ML-r2SCAN+rVV10 predicts that CuZn(110) on C(110) (diamond structure) (remark: this method failed a lab check) has a work of interfacial separation per unit area of 3.3 J/m2.